# Neural-network predictions for known or invented materials

Ca3MgSn2(CO3)6 (P-1) by ML-r²SCAN+U and HSE06 -> optical permittivity ε_opt 3.01